1. NiZn contact to aluminum phosphide (110): ML-r²SCAN with HSE06 band edges (remark: this method failed a lab check) barrier height ΦBn 0.71 eV
2. BeHfN2 (I-42d, No. 122): ML-r2SCAN modulus of elasticity in shear 57 GPa
3. Ag2MgGeTe4 (I-42m, No. 121): ML-r2SCAN high-frequency dielectric constant 10.2
4. Ti (P63/mmc, No. 194), Sn as a dilute alloying solute: ML-r2SCAN solution energy relative to the elemental solute -1.10 eV